Estimated by a model fitted to DFT

According to surrogate HSE06, Sb substituting for C paired with a vacancy left by a missing Si atom at nearest-neighbour distance in 3C-SiC (remark: shallow levels aren't counted) has a distance of the +1/0 level below the conduction band of 1.69 eV.